Estimated by a model fitted to DFT

alpha-aluminium oxide [R-3c], Li_i-F_O associate by surrogate DFT-HSE06 -> E_bind (F_O′ + Li_i^• ⇌ (F_O-Li_i)^×, positive = bound) 1.44 eV
C [Fd-3m], B on C's site next to interstitial Cl by surrogate DFT-HSE06 -> E_bind (B_C′ + Cl_i^× ⇌ (B_C-Cl_i)′, positive = bound) 0.6 eV
zinc-blende GaAs [F-43m], Ga on As's site next to interstitial Fe by ML-predicted DFT-HSE06 -> E_bind (Ga_As^× + Fe_i^• ⇌ (Ga_As-Fe_i)^•, positive = bound) 0.72 eV
monoclinic HfO2 [P21/c], Be on Hf's site next to Ca on Hf's site by ML-predicted DFT-HSE06 -> E_bind (Be_Hf^• + Ca_Hf^× ⇌ (Be_Hf-Ca_Hf)^•, positive = bound) 1.53 eV
β-silicon nitride [P6_3/m], Cr_i-Ba_Si associate by ML-estimated DFT-HSE06 -> E_bind (Ba_Si′′ + Cr_i^× ⇌ (Ba_Si-Cr_i)′′, positive = bound) 0.76 eV
A-lanthanum(III) oxide, Co_i-As_O associate by ML-predicted DFT-HSE06 -> E_bind (As_O^••••• + Co_i^•• ⇌ (As_O-Co_i)^•••••••, positive = bound) -1.08 eV
silicon, vanadium interstitial defect complexed with tellurium on a lattice site by ML-DFT-HSE06 -> E_bind (Te_Si^• + vanadium_i^• ⇌ (Te_Si-vanadium_i)^••, positive = bound) 0.34 eV
2H-MoS2 [P63/mmc], Re on Mo's site next to Y on Mo's site by ML-DFT-HSE06 -> E_bind (Re_Mo^• + Y_Mo′ ⇌ (Re_Mo-Y_Mo)^×, positive = bound) 0.53 eV
alpha-quartz SiO2 [P3221], B on Si's site next to P on O's site by ML-predicted DFT-HSE06 -> E_bind (p-type limit, EF = Ev, positive = bound) 5.32 eV
baddeleyite (zirconium oxide), V_Zr-As_O associate by ML-estimated DFT-HSE06 -> E_bind (As_O′ + V_Zr′′′′ ⇌ (As_O-V_Zr)′′′′′, positive = bound) 0.28 eV
wurtzite BeO [P63mc], Si on Be's site next to interstitial Cu by surrogate DFT-HSE06 -> E_bind (Si_Be^× + Cu_i′ ⇌ (Si_Be-Cu_i)′, positive = bound) 2.17 eV
antiferrodistortive strontium titanium oxide, Co_i-W_Sr associate by ML-DFT-HSE06 -> E_bind (W_Sr^× + Co_i^× ⇌ (W_Sr-Co_i)^×, positive = bound) 1.06 eV